compound & symmetry & theory & result \\
\hline
BrCl2O6F3 & C2 & ML-r2SCAN+rVV10 & T$_D$ 203 K \\
Rb$_2$GeBr$_2$Cl$_4$ & I4/mmm & ML-r2SCAN+rVV10 shifted to the HSE06 gap & predicted energy difference ΔE (absorption onset minus band gap) 0.639 eV \\
GeAsPo & Pmn21 & ML-r²SCAN & electronic DOS at the Fermi energy 0.256 per eV per atom \\
SrAg$_2$SiTeS$_3$ & P1 & ML-r²SCAN & vibrational Helmholtz free energy at 600 K -187 meV/atom \\
CrTiO$_2$N & Cc & ML-r2SCAN + spin-orbit coupling & spin-splitting strength α in the conduction band 0.0558 eV Å \\
Li$_2$Ho$_2$HfZnS$_7$ & R3 & ML-r2SCAN+rVV10 shifted to the HSE06 gap & n (E ∥ c, λ = 589 nm) 2.56 \\
Li$_{24}$NiAg$_{16}$Pt$_7$ & I-4m2 & ML-r²SCAN & visible light transmittance of a 10 nm film 36.0 % \\
BaMnTe3 & Cccm & ML-r2SCAN+rVV10 & charge-current spin polarization P$_j$ 57 % \\